1. GaBN2 (P6_3mc, no. 186): ML-r²SCAN electronic polarisability 4.61 Å³ per formula unit
2. strontium yttrium lutetium oxide (Sr2YLuO5) (Cmc2_1, no. 36): ML-r²SCAN electronic polarisability 15.6 Å³ per formula unit
3. titanium tin oxide (Ti3Sn2O10) (Pbcn, no. 60): ML-HSE06 electronic polarisability 23.3 Å³ per formula unit
4. barium calcium zinc fluoride (BaCaZn2F8) (I-4, no. 82): ML-HSE06 electronic polarisability 11.7 Å³ per formula unit
5. thulium molybdenum oxide (Tm2Mo4O15) (P2_1/c, no. 14): ML-r²SCAN electronic polarisability 34.3 Å³ per formula unit
6. Ca2Tb4ZrTiO12 (R3, no. 146): ML-r²SCAN electronic polarisability 31.4 Å³ per formula unit
7. Ba5V5Cu8O21 (P-4): ML-r²SCAN and HSE06 electronic polarisability 72 Å³ per formula unit
8. calcium yttrium lanthanum oxide (Ca2YLaO6) (R3, no. 146): ML-HSE06 electronic polarisability 16.8 Å³ per formula unit